Approximate values from a learned model for materials that may not exist (not simulated directly).

Within ML-r²SCAN, K solute in Ta at 700 K is found to have a segregation free energy at grain boundaries (ΔF$_{seg}$) of -1.74 eV.